Learned estimates of DFT results for known or invented materials (not simulated directly)

Calculations on SrCu4Al8 (I4/mmm) with ML-DFT-r2SCAN yield an ε″(633 nm) of 36.4.

Calculations on NdCu2B2C (I4/mmm) with ML-DFT-r2SCAN yield a transverse speed of sound of 3.44 km s⁻¹.

With ML-r2SCAN+rVV10, we obtain for Ga15IrSe16S8 (Cm) a cohesive energy of 3.65 eV atom⁻¹.

Calculations on NaLiRuCl6 (P-31c) with ML-r2SCAN + SOC yield a VB spin splitting of 0.00 meV.

Calculations on AlCu8Ni4 (I4/mmm) with ML-DFT-r2SCAN yield an optical reflectivity R at 633 nm of 62.9 %.

Calculations on a N_{S} center in ordered SnSe0.5S1.5 (P-1) (growth conditions giving the lowest defect formation energy) with ML-r2SCAN with HSE06 band edges (remark: further charges may be stable) yield a formation energy at the VBM for charge state -1 of 4.13 eV.

Calculations on FeY2TaS6 (P312) with ML-r2SCAN+rVV10 yield a maximum local magnetic moment of 3.25 μB.

With ML-DFT-r2SCAN, we obtain for CeVZn4I2O14 (P3m1) a magnetic moment per atom of 0.012 Bohr magnetons per atom.

With ML-DFT-r2SCAN, we obtain for SrRh2Cu (R3m) an elastic modulus of 91 GPa.

Calculations on amorphous Nb91Co9 oxynitride with 40% N with ML-r2SCAN with HSE06's shift (remark: a learned potential made the glass; this method failed a lab check) yield a RI at 633 nm of 2.587.

With ML-r2SCAN+rVV10, we obtain for I4/mmm Ba2ZnN2 (110) with a P4/nmm CaHCl (001) overlayer, fit 3 an interface dipole Δ of 0.26 eV.

With ML-r2SCAN+rVV10, we obtain for SbNaS2 (R-3m) an electron mass m* in the basal (ab) plane of 0.195 m₀.

Calculations on VMn2Ni2 (P4/mbm) with ML-DFT-r2SCAN yield a volume-normalized absorption cross section of a small nanosphere in water (700–1350 nm) of 3.90 μm²/μm³.

With ML-r2SCAN+rVV10, we obtain for Rb6Po2O (P-3m1) a ΔE(VB1–VB2) of 0.000 eV.

Calculations on Sr4Pa3O12 (P6_3mc) with ML-DFT-r2SCAN yield a bulk modulus B of 114 GPa.

Calculations on Ru4Mg13 (C2/m) with ML-DFT-r2SCAN yield an interband contribution to ε2 at 1.5 eV of 19.5.